Values estimated by a neural network for real and hypothetical materials (not first-principles results):

Calculations on LaAl0.5Sc0.5O3/LaScO3 on Ba0.5Pb0.5TiO3(001) with an ML model of a dielectric-dependent hybrid + spin-orbit coupling (remark: this method failed a lab check) yield a VBM of LaAl0.5Sc0.5O3 relative to LaScO3 of -0.05 eV. Calculations on the β-AlGaO3/β-Al0.75In0.5Ga0.75O3 interface on a (−201) β-Ga2O3 substrate with an ML model of a dielectric-dependent hybrid + spin-orbit coupling (remark: this method failed a lab check) yield a VBM of β-AlGaO3 relative to β-Al0.75In0.5Ga0.75O3 of -0.48 eV.